| formula | symmetry | functional | lead of parallel spins over the best other order [meV per magnetic atom] |
|---|---|---|---|
| B2FeHfO6 | R-3 | ML-HSE | -2 |